Within ML-HSE, half-Heusler PtSbTb is found to have an ion-clamped dielectric constant of 15.8.
Within ML-DD-RSH-CAM, N vacancy in SrAlGeN11 (Cmce) (remark: further charges may be stable) is found to have an acceptor ionization energy (-/0) of 4.48 eV.